Machine-learning estimates, not calculations

ML-predicted r2SCAN+rVV10 gives Ta2C(01-11) with a Ta2Se(001) overlayer an ideal work of separation of 1.23 J/m^2.
ML-predicted r2SCAN+rVV10 predicts that BiO2(100) with a Ni3Ge(111) overlayer (remark: this method failed a lab check: work of separation) has an ideal work of separation of 1.09 J/m^2.
ML-predicted r2SCAN+rVV10 predicts that LaGaO3(110) with a Pt3Ge(101) overlayer (remark: this method failed a lab check: work of separation) has an ideal work of separation of 1.24 J/m^2.
ML-predicted r2SCAN+rVV10 gives RbYS2(10-11) with a LiC(101) overlayer an ideal work of separation of 0.41 J/m^2.
ML-predicted r2SCAN+rVV10 gives Fd-3m YRh2(110) on Cc Cu2SiSe3(010) (remark: this method failed a lab check: work of separation) an ideal work of separation of 2.64 J/m^2.
ML-predicted r2SCAN+rVV10 gives rhombohedral MoS2(0001) with a Re(0001) overlayer (remark: this method failed a lab check: work of separation) an ideal work of separation of 1.55 J/m^2.
ML-predicted r2SCAN+rVV10 predicts that ZrTe(10-10) with a ZrTe3(10-1) overlayer has an ideal work of separation of 0.49 J/m^2.
ML-predicted r2SCAN+rVV10 gives P6/mmm MgB2(10-10) on P-3m1 Ta2C(01-11) an ideal work of separation of 5.3 J/m^2.
ML-predicted r2SCAN+rVV10 predicts that HfW2(111) with a WSi2(110) overlayer has an ideal work of separation of 5.22 J/m^2.
ML-predicted r2SCAN+rVV10 predicts that PbI2(0001) [4H polytype] with a Co2MnSi(111) overlayer (remark: this method failed a lab check: work of separation) has an ideal work of separation of 1.03 J/m^2.
ML-predicted r2SCAN+rVV10 predicts that P63/mmc Nb4AlC3(0001) on Pnma IrSi(011) has an ideal work of separation of 4.23 J/m^2.
ML-predicted r2SCAN+rVV10 gives Pm-3m TmTl(111) on Fm-3m Ni(110) an ideal work of separation of 3.37 J/m^2.
ML-predicted r2SCAN+rVV10 predicts that Cs2P3(111) with a MgF2(110) overlayer has an ideal work of separation of 0.44 J/m^2.
ML-predicted r2SCAN+rVV10 predicts that Pd7Se4(010) with a Pt2Te3(0001) overlayer has an ideal work of separation of 1.16 J/m^2.
ML-predicted r2SCAN+rVV10 predicts that K2Te(110) with a Pt(100) overlayer (remark: this method failed a lab check: work of separation) has an ideal work of separation of 1.5 J/m^2.
ML-predicted r2SCAN+rVV10 predicts that P63/mcm Y5Ge3(0001) on Im-3m Nb(111) has an ideal work of separation of 3.48 J/m^2.
ML-predicted r2SCAN+rVV10 predicts that Fm-3m Pt(111) on Fm-3m Pd(100) has an ideal work of separation of 3.67 J/m^2.
ML-predicted r2SCAN+rVV10 predicts that Co2MnGe(111) with a tetragonal MoO2(001) overlayer has an ideal work of separation of 2.6 J/m^2.
ML-predicted r2SCAN+rVV10 predicts that ScB2(10-11) with a LiGa(100) overlayer has an ideal work of separation of 2.2 J/m^2.
ML-predicted r2SCAN+rVV10 predicts that Pnnm CaBr2(010) on P4mm PbTiO3(210) has an ideal work of separation of 0.85 J/m^2.
ML-predicted r2SCAN+rVV10 predicts that MoSi2(001) with a Nb2AlC(0001) overlayer has an ideal work of separation of 4.85 J/m^2.
ML-predicted r2SCAN+rVV10 predicts that BeTe(100) with a TiAl(110) overlayer (remark: this method failed a lab check: work of separation) has an ideal work of separation of 1.93 J/m^2.
ML-predicted r2SCAN+rVV10 gives FePt(001) with a Pd3Te2(010) overlayer an ideal work of separation of 3.48 J/m^2.
ML-predicted r2SCAN+rVV10 gives BaS3(001) with an Y2Ti2O7(100) overlayer an ideal work of separation of 0.85 J/m^2.